Surrogate-model predictions for possibly hypothetical materials:

| compound | theory | remark | work of separation [J/m²] |
|---|---|---|---|
| BL Ni2AsTe2 | ML-r²SCAN+rVV10 | this method failed a lab check | 0.379 |